Estimates, from a fitted model

For each compound: ML-estimated bulk modulus [gigapascals]; ML-estimated volume per atom [Å³]; ML-estimated Debye temperature [K]
CsO$_3$ = 15.9, 21.4, 152
Ba$_{0.42}$Ni$_4$Sb$_{1.5}$Sn$_{10.5}$ = 84, 21.9, 251
Co$_5$ZnAs$_3$ = 154, 12.94, 360
DySiS = 92, 20.2, 370
RbN$_5$In$_{0.6}$Sn$_{7.4}$ = 54, 20.8, 252
BiP = 43.8, 25.9, 184
Tm$_3$SbO$_7$ = 163, 12.78, 456
Nb3O4 = 221, 11.81, 545
Tm2Lu2Si2GeO12 = 158, 12.21, 448
Ca$_3$Zn$_2$Ta$_2$H$_4$CO$_{14}$ (space group Cc, monoclinic) = 82, 10.99, 393
VAlO$_4$ = 120, 11.49, 645
Lu$_2$Sc = 51, 27.9, 204
HfIn2 = 89, 21.8, 245
Sm0.96Pr0.04CoO3 = 183, 10.67, 481